Estimates for ideal, clean interfaces

- diplatinum silicide (112) [I4/mmm]/bismuth(0001) [R-3m]: ML-estimated r²SCAN+rVV10 work of separation W_sep 1.2 J/m2
- Ca3PN(110) [Pm-3m]/lanthanum aluminate (110) [Pm-3m]: ML-estimated r²SCAN+rVV10 work of separation W_sep 0.9 J/m2
- Ru2B3(10-12) [P63/mmc]/discandium carbide (10-10) [P-3m1]: ML-estimated r²SCAN+rVV10 work of separation W_sep 3.7 J/m2
- niobium nitride (10-10) [P-6m2]/potassium lanthanum sulfide (10-14) [R-3m]: ML-estimated r²SCAN+rVV10 (remark: this method failed a lab check: work of separation) work of separation W_sep 0.6 J/m2
- bismuth oxyiodide (001) [P4/nmm]/copper tungsten sulfide (001) [I-42m]: ML-estimated r²SCAN+rVV10 work of separation W_sep 0.3 J/m2
- I4/mcm Hf2Si(001) on Fm-3m CaSe(100): ML-estimated r²SCAN+rVV10 (remark: this method failed a lab check: work of separation) work of separation W_sep 1.2 J/m2
- tantalum diboride (10-11) [P6/mmm]/PrMg2(110) [Fd-3m]: ML-estimated r²SCAN+rVV10 work of separation W_sep 2.8 J/m2
- Fddd TiSi2(010) on P63/mmc WS2(0001): ML-estimated r²SCAN+rVV10 (remark: this method failed a lab check: work of separation) work of separation W_sep 0.4 J/m2
- ytterbium disilicide (11-20) [P6/mmm]/Nb3Se4(11-20) [P63/m]: ML-estimated r²SCAN+rVV10 work of separation W_sep 0.9 J/m2
- P21/m Nb2Se3(10-1) on P21212 Pd7Se4(100): ML-estimated r²SCAN+rVV10 work of separation W_sep 1.1 J/m2
- P21/m TaSe3(10-1) on P42/nmc ZrO2(101): ML-estimated r²SCAN+rVV10 (remark: this method failed a lab check: work of separation) work of separation W_sep 0.3 J/m2
- copper disulfide (110) [Pa-3]/germanium telluride (100) [Fm-3m]: ML-estimated r²SCAN+rVV10 (remark: this method failed a lab check: work of separation) work of separation W_sep 0.5 J/m2
- I-42d CuPN2(101) on Fm-3m NaI(100): ML-estimated r²SCAN+rVV10 work of separation W_sep 0.9 J/m2
- ZrRu(100) [Pm-3m]/yttrium dihydride (111) [Fm-3m]: ML-estimated r²SCAN+rVV10 work of separation W_sep 3.3 J/m2
- titanium dioxide (112) [I41/amd]/Lu2WO6(100) [P2/c]: ML-estimated r²SCAN+rVV10 work of separation W_sep 1.6 J/m2
- titanium disilicide (010) [Fddd]/lead bromide (001) [Pnma]: ML-estimated r²SCAN+rVV10 (remark: this method failed a lab check: work of separation) work of separation W_sep 0.8 J/m2
- tungsten(110)/Mg-terminated aluminium diboride-type magnesium diboride (0001): ML-estimated r²SCAN+rVV10 (remark: this method has passed no lab check, and failed one on pairs that react) work of separation W_sep 3.2 J/m2
- TaNi2(112) [I4/mmm]/tantalum nitride (11-20) [P-62m]: ML-estimated r²SCAN+rVV10 work of separation W_sep 3.4 J/m2
- SrAg5(0001) [P6/mmm]/SmRh(110) [Pm-3m]: ML-estimated r²SCAN+rVV10 work of separation W_sep 2.1 J/m2
- tungsten disilicide (001) [I4/mmm]/strontium carbonate (101) [Pnma]: ML-estimated r²SCAN+rVV10 (remark: this method failed a lab check: work of separation) work of separation W_sep 0.6 J/m2
- P63/mmc Nb2AlC(0001) on I41/a CaMoO4(101): ML-estimated r²SCAN+rVV10 (remark: this method failed a lab check: work of separation) work of separation W_sep 2 J/m2
- zirconium ditelluride (0001) [P-3m1]/titanium monoselenide (10-10) [P63/mmc]: ML-estimated r²SCAN+rVV10 work of separation W_sep 0.3 J/m2
- P-6m2 WC(10-10) on Fm-3m YSe(100): ML-estimated r²SCAN+rVV10 work of separation W_sep 2.6 J/m2
- cobalt monogermanide (100) [C2/m]/Nb5Te4(110) [I4/m]: ML-estimated r²SCAN+rVV10 work of separation W_sep 1.4 J/m2